None of the values below was calculated or measured; each is a machine-learned estimate of what the named method would yield. Some random noise has been added.

For the CuZn(110)-on-Zr-terminated Zr2SnC(0001) interface carrying 8.2e14 atoms/cm² of phosphorus (remark: not checked against measurements), we find the estimated r2SCAN impurity-modified work of separation to be 2.07 J m-2.
With exchange and correlation described by estimated r2SCAN+rVV10, the relaxed film-substrate work of separation for the Ta(110)/CaF2(111) boundary decorated with chlorine at a dose of 7.9e14 cm^-2 (remark: this method failed a lab check: a work of adhesion's change between two substrates) is 0.3 J m-2.
For reference, the estimated r2SCAN+rVV10 work of separation (relaxed separated slabs minus the joined interface, per unit area, with the impurity on its preferred side) for a film of Pd(111) on α-cristobalite-type SiO2(101) with phosphorus at a dose of 3.7e14 cm^-2 at the interface (remark: this method failed a lab check: a work of adhesion's change between two substrates) is 0.45 J m-2.
Q: What is the estimated r2SCAN+rVV10 impurity-modified work of separation for O-terminated PdCoO2(0001) coated with Ru(0001), with carbon impurities at 6.3e14 cm⁻² at the boundary (remark: this method has passed no lab check, and failed one on pairs that react)? A: 3.3 J m-2.
The relaxed work of adhesion for the Li(110)-on-Nb-terminated NbB2(0001) interface carrying a sheet density of 1.3e15 sulfur atoms per cm² (remark: not checked against measurements), according to estimated r2SCAN, is 2.1 J m-2.
Estimated r2SCAN predicts the impurity-modified work of separation for RuAl(110)/NaCl(110) with 1.4e15 chromium atoms per square centimetre between film and substrate (remark: not checked against measurements) to be about 0.5 J m-2.
With the estimated r2SCAN+rVV10 functional, the interfacial work of separation for W(110) deposited over 8.2 atoms/nm² of hydrogen on TiSi-terminated Ti5Si3(10-11) (remark: this method has passed no lab check, and failed one on pairs that react) works out to 3.2 J m-2.
